Surrogate-model predictions

formula	functional	remark	result
film of Zn(0001) on YB6(111) (calcium hexaboride structure)	ML-predicted r²SCAN+rVV10	this method has passed no lab check, and failed one on pairs that react	work of separation (WoS) 1 J/m2
Pm-3m VTc(111) on Fd-3m SrPd2(111)	ML-predicted r²SCAN+rVV10	-	work of interfacial separation 2.53 J/m2
orthorhombic CaMnO3(010) with a tetragonal NbGa3(112) overlayer	ML-predicted r²SCAN+rVV10	this method failed a lab check: work of separation	work of interfacial separation 2.52 J/m2
P63mc BeO(10-10) on Pnma SnS(100)	ML-predicted r²SCAN+rVV10	-	work of interfacial separation 0.5 J/m2
tetragonal BaCu2O2(100) with a cubic TiRu(111) overlayer	ML-predicted r²SCAN+rVV10	this method failed a lab check: work of separation	work of interfacial separation 2.8 J/m2
hexagonal Co(10-10) with a cubic MgAu(100) overlayer	ML-predicted r²SCAN+rVV10	-	work of interfacial separation 2.7 J/m2
I4/mcm Hf2Si(001) on Pm-3m BaMoO3(100)	ML-predicted r²SCAN+rVV10	-	work of interfacial separation 3.83 J/m2
cubic Rb2O(111) with an orthorhombic ScGe2(021) overlayer	ML-predicted r²SCAN+rVV10	this method failed a lab check: work of separation	work of interfacial separation 0.57 J/m2
tetragonal NbBO4(110) with a tetragonal TeO2(100) overlayer	ML-predicted r²SCAN+rVV10	-	work of interfacial separation 0.19 J/m2
film of La(111) on PtSi(210) (MnP structure)	ML-predicted r²SCAN+rVV10	this method has passed no lab check, and failed one on pairs that react	work of separation (WoS) 3.07 J/m2
Pm-3m TmAu(110) on Fm-3m PrH2(111)	ML-predicted r²SCAN+rVV10	-	work of interfacial separation 1.53 J/m2
cubic Si(110) with a hexagonal La(0001) overlayer	ML-predicted r²SCAN+rVV10	this method failed a lab check: work of separation	work of interfacial separation 2.93 J/m2